A fitted model's guesses for materials that may not exist (not first-principles results)

ML-r²SCAN, quasi-harmonic to first order run on Zr6Mn2OsCO4 (P-4m2, tetragonal) finished: mean linear thermal expansion at 300 K by r2SCAN = 7.6 10⁻⁶/K
ML-r²SCAN, quasi-harmonic to first order run on NiAu2 (Pnma, orthorhombic) finished: mean linear thermal expansion at 300 K by r2SCAN = 16.2 10⁻⁶/K